Properties predicted by machine learning for real and hypothetical materials (not first-principles results).

formula	method	remark	result
Mg0.3125Cd0.6875Te/Zn0.5625Cd0.3125Mg0.125Se on CdTe(001)	ML-HSE06 + SOC	this method failed a lab check	conduction band lineup (Zn0.5625Cd0.3125Mg0.125Se measured from Cd0.6875Mg0.3125Te) -0.73 eV
AlAs/In0.1875Al0.8125As on GaAs(001)	ML-HSE06 + SOC	this method failed a lab check	conduction band lineup (Al0.8125In0.1875As measured from AlAs) 0.05 eV
Ga0.6875In0.3125Sb/AlSb0.875P0.125 on Zn0.125Cd0.875Se(001)	ML-HSE06 + SOC	this method failed a lab check	conduction band lineup (AlP0.125Sb0.875 measured from In0.3125Ga0.6875Sb) 0.33 eV
Zn0.0625Mg0.9375S0.4375Se0.5625/In0.8125Al0.1875As0.125P0.875 on InAs(001)	ML-HSE06 + SOC	this method failed a lab check	conduction band lineup (In0.8125Al0.1875As0.125P0.875 measured from Zn0.0625Mg0.9375S0.4375Se0.5625) -0.67 eV
Si0.40625Ge0.59375/Si0.375Ge0.5625Sn0.0625 on Si0.59375Ge0.40625(001)	ML-HSE06 + SOC	this method failed a lab check	conduction band lineup (Si0.375Ge0.5625Sn0.0625 measured from Si0.40625Ge0.59375) -0.02 eV
ZnO/Ga0.625Al0.375N on GaN(0001)	ML-HSE06 + SOC	this method failed a lab check	conduction band lineup (Al0.375Ga0.625N measured from ZnO) 0.80 eV
AlAs/In0.625Al0.3125Ga0.0625P on InP(001)	ML-HSE06 + SOC	this method failed a lab check	conduction band lineup (In0.625Al0.3125Ga0.0625P measured from AlAs) 0.09 eV
Zn0.1875Cd0.4375Mg0.375S/Si on ZnSe(110)	ML-HSE06 + SOC	this method failed a lab check	conduction band lineup (Si measured from Zn0.1875Cd0.4375Mg0.375S) -0.04 eV
In0.125Ga0.875As0.6875P0.3125/In0.1875Al0.375Ga0.4375As0.75Sb0.25 on GaAs(001)	ML-HSE06 + SOC	this method failed a lab check	conduction band lineup (In0.1875Al0.375Ga0.4375As0.75Sb0.25 measured from In0.125Ga0.875As0.6875P0.3125) 0.19 eV
In0.0625Al0.1875Ga0.75As/In0.1875Al0.8125As0.6875Sb0.3125 on InP(001)	ML-HSE06 + SOC	this method failed a lab check	conduction band lineup (In0.1875Al0.8125As0.6875Sb0.3125 measured from In0.0625Al0.1875Ga0.75As) 0.59 eV
Ga0.125Al0.875N/In0.0625Al0.375Ga0.5625N on Al0.5Ga0.5N(10−10)	ML-HSE06 + SOC	this method failed a lab check	conduction band lineup (In0.0625Al0.375Ga0.5625N measured from Al0.875Ga0.125N) -0.82 eV
In0.3125Ga0.6875Sb/InAs0.75Sb0.25 on InAs(001)	ML-HSE06 + SOC	this method failed a lab check	conduction band lineup (InAs0.75Sb0.25 measured from In0.3125Ga0.6875Sb) -0.74 eV